{"compound": "CaCu2O2", "space_group": "I41/amd", "method": "ML-PBE0", "high-frequency dielectric constant": 4.98}
{"compound": "ordered BeI1.5Cl0.5", "space_group": "No. 8", "method": "ML-HSE06", "high-frequency dielectric constant": 3.25}